Calculated results with some random noise added

1. zinc-blende CdTe, vacant Te site beside substitutional In on the Cd sublattice: approximate HSE06 binding energy (positive if they attract) (In_Cd(+1) + v_Te(0) → In_Cd–v_Te(+1)) 0.85 eV
2. hafnon, HfSiO4, first-neighbour pair formed by the Al-on-Si substitution and Y at a site normally held by Hf: approximate HSE06 pair binding energy at total charge -2 -0.78 eV
3. wurtzite GaN [P63mc], manganese replacing a gallium atom next to zinc replacing a gallium atom: approximate HSE06 binding energy (positive if they attract) (Mn_Ga(+1) + Zn_Ga(-1) → Mn_Ga–Zn_Ga(0)) 0.71 eV
4. zinc-blende InP, P_In-S_P complex: approximate HSE06 (remark: at or just beyond a band edge in HSE06) +2/+1 level relative to the VBM -0.33 eV
5. α-Al2O3, Ti at an Al site: approximate HSE06 position of the 0/-1 level above the VBM 6.02 eV
6. rutile GeO2, Co interstitial in the +2 charge state, unpaired electrons: 1: approximate HSE06 (remark: By the program's test, r2SCAN's top is a crossing of two electronic states, and not a smooth saddle; If the spin changes on the way, to 3 unpaired electrons, the barrier in r2SCAN could be as low as 0.66 eV; If the spin changes on the way, to 3 unpaired electrons, the barrier in HSE06 could be as low as 0.41 eV) hopping barrier for long-range diffusion (along [0 0 1]) 1.24 eV
7. wurtzite ZnO, Al on Zn's site next to S on O's site: approximate HSE06 binding energy associated with Al_Zn(+1) + S_O(0) → Al_Zn–S_O(+1) -0.62 eV
8. hexagonal La2O3 [P-3m1], Hf on the La site next to a Si atom occupying a La site: approximate HSE06 (remark: the host may rearrange around Hf_La–Si_La(+4); the host may rearrange around Hf_La–Si_La(+5)) +5/+4 thermodynamic level below the CBM 4.99 eV
9. zinc-blende GaAs [F-43m], Ga_As-Ga_As pair: approximate HSE06 (-1/-2) level measured from the valence band maximum 1.34 eV
10. ZnSe [F-43m], N_Se with a neighbouring V_Se, q = -1, zinc-blende: approximate r2SCAN long-range migration barrier (in all three dimensions) 2.71 eV
11. 4H-SiC [P63mc], B_C-B_Si pair: approximate HSE06 ε(0/-1) referenced to the valence band edge 1.25 eV
12. SrTiO3 [I4/mcm], La_int [+3], tetragonal: approximate r2SCAN (remark: In r2SCAN a form with the displaced host atom further from the guest, or the host further rearranged, lies up to 0.8 eV below the lowest compact form) migration barrier (in all three dimensions) 1.95 eV